Surrogate-model predictions

Crystal; System; Method; Binding energy (positive if they attract) (between neutral defects) [eV]
monoclinic HfO2; nearest-neighbor pair of substitutional Te on the O sublattice and La on the Hf site; ML-HSE06; 2